Machine-learning estimates, not calculations

Within ML-r²SCAN+rVV10, a LaPt2 (111) (Fd-3m)/Ti2AlC (0001) (P63/mmc) stack is found to have an ideal work of separation of 3.45 J/m^2.
a PtSi (101) (Pnma)/NbSi2 (0001) (P6222) stack was studied in ML-r²SCAN+rVV10, where its ideal work of separation equals 3.42 J/m^2.